# Values estimated by a neural network for possibly hypothetical materials

## C$_{16}$H$_{24}$N$_6$O$_{10}$ (P$\bar{1}$)
ML-DFT-HSE06 results
clamped-ion dielectric permittivity ε(∞): 2.71